Values estimated by a neural network for materials that may not exist

When paired Bi-on-Sr and Sr-on-Bi antisites in Sr4BiO(SbO4)3 (#11) (charge: 0) is calculated with ML-r²SCAN, the energy cost of swapping two nearby atoms is 0.8 eV.
We ran ML-r²SCAN on paired Sc-on-Mn and Mn-on-Sc antisites in ScMn (#227) (charge: 0) and found that its energy cost of swapping two nearby atoms is 1.0 eV.
We ran ML-r2SCAN+U on paired Ga-on-Mn and Mn-on-Ga antisites in CaMnGaO4 (#26) (charge: 0) and found that its energy cost of swapping two nearby atoms is 0.7 eV.
We ran ML-r²SCAN on paired Mn-on-Cr and Cr-on-Mn antisites in MnCr3Te8 (#12) (charge: 0) and found that its energy cost of swapping two nearby atoms is 0.1 eV.
When paired Rh-on-Th and Th-on-Rh antisites in ThRh2As (#33) (charge: 0) is calculated with ML-r²SCAN, the energy cost of swapping two nearby atoms is 4.2 eV.
When paired Mg-on-Sn and Sn-on-Mg antisites in Mg2Sn3O8 (#186) (charge: 0) is calculated with ML-r²SCAN, the energy cost of swapping two nearby atoms is 0.3 eV.
When paired Ga-on-In and In-on-Ga antisites in ordered In0.8Ga0.2 (#125) (charge: 0) is calculated with ML-r²SCAN, the energy cost of swapping two nearby atoms is 0.1 eV.
We ran ML-r²SCAN on paired Co-on-Li and Li-on-Co antisites in Li3CoN2 (#64) (charge: 0) and found that its energy cost of swapping two nearby atoms is 1.5 eV.
We ran ML-r²SCAN on paired Co-on-B and B-on-Co antisites in Sm2GdCo8B6C (#139) (charge: 0) and found that its energy cost of swapping two nearby atoms is 2.1 eV.
We ran ML-r²SCAN on paired Sn-on-Ni and Ni-on-Sn antisites in NiSnN2 (#122) (charge: 0) and found that its energy cost of swapping two nearby atoms is 1.2 eV.
We ran ML-r2SCAN+rVV10 on paired Sr-on-Zn and Zn-on-Sr antisites in Sr3CaZnSe6 (#4) (charge: 0) and found that its energy cost of swapping two nearby atoms is 2.1 eV.
When paired Ir-on-Cu and Cu-on-Ir antisites in Ir4CuAl5 (#123) (charge: 0) is calculated with ML-r²SCAN, the energy cost of swapping two nearby atoms is 0.4 eV.
When paired Ba-on-Bi and Bi-on-Ba antisites in Ba2SrBiO6 (#148) (charge: 0) is calculated with ML-r²SCAN, the energy cost of swapping two nearby atoms is 2.9 eV.
When paired Cu-on-Hg and Hg-on-Cu antisites in Cu5Hg2Te7 (#5) (charge: 0) is calculated with ML-r²SCAN, the energy cost of swapping two nearby atoms is 0.1 eV.
When paired Zr-on-Ir and Ir-on-Zr antisites in Zr3IrN (#63) (charge: 0) is calculated with ML-r²SCAN, the energy cost of swapping two nearby atoms is 4.0 eV.
We ran ML-r²SCAN on paired Mg-on-Lu and Lu-on-Mg antisites in Lu2Mg5O8 (#139) (charge: 0) and found that its energy cost of swapping two nearby atoms is 0.4 eV.
When Al and Cu on each other's sites in AlCu2Si2RhAu2 (P3m1) (charge: 0) is calculated with ML-r²SCAN, the energy cost of swapping two nearby atoms is 0.3 eV.
When paired B-on-Ni and Ni-on-B antisites in CeNiBN (#129) (charge: 0) is calculated with ML-r²SCAN, the energy cost of swapping two nearby atoms is 2.3 eV.
When paired Ni-on-Ge and Ge-on-Ni antisites in Ni2GeTe5 (#166) (charge: 0) is calculated with ML-r2SCAN+rVV10, the energy cost of swapping two nearby atoms is 0.8 eV.
We ran ML-r²SCAN on paired Al-on-Cu and Cu-on-Al antisites in Cu2ZnAl (#225) (charge: 0) and found that its energy cost of swapping two nearby atoms is 0.8 eV.
When paired Ni-on-Ti and Ti-on-Ni antisites in Ni3TiSi4 (#11) (charge: 0) is calculated with ML-r²SCAN, the energy cost of swapping two nearby atoms is 2.0 eV.
When paired La-on-Ge and Ge-on-La antisites in La4InGe3 (#25) (charge: 0) is calculated with ML-r²SCAN, the energy cost of swapping two nearby atoms is 3.3 eV.
We ran ML-r²SCAN on paired Fe-on-Na and Na-on-Fe antisites in Na8Fe2O7 (#14) (charge: 0) and found that its energy cost of swapping two nearby atoms is 1.8 eV.
We ran ML-r²SCAN on paired Te-on-W and W-on-Te antisites in W3Te (#121) (charge: 0) and found that its energy cost of swapping two nearby atoms is 3.1 eV.